Formula	Symmetry	Theory	E_f [eV per atom]
Pd6AgGa8LaCa5	No. 216	ML-r2SCAN	-0.68
BeZnSe2	No. 115	ML-r2SCAN	-0.87
Cu23Lu6	No. 225	ML-r2SCAN	-0.20
TcPb2F8	No. 12	ML-r2SCAN	-2.54
Ga2Cu3Y	No. 191	ML-r2SCAN	-0.36
BHBiO3·H2O	P21/c	ML-r²SCAN+rVV10	-1.45
Mn8Nb	I4/mmm	ML-r2SCAN	0.03
Co2LaAs3	No. 193	ML-r²SCAN+rVV10	-0.62
Y5Co2Ge	Pmn21	ML-r2SCAN	-0.29
Sb4H16Cl4S2O2Pd	No. 14	ML-r²SCAN+rVV10	-0.49
UBaRb2Te4	No. 10	ML-r²SCAN+rVV10	-1.44
Ge2Mn3Cd3	No. 71	ML-r2SCAN	-0.01
SrLaPt8B2	P-6m2	ML-r2SCAN	-0.79
BaLa2Lu9In2Pd	P4/mmm	ML-r2SCAN	-0.27
Bi4In3Ti3Sb3	No. 173	ML-r2SCAN	-0.18
CaIn2Ag2Au12	C2/m	ML-r2SCAN	-0.22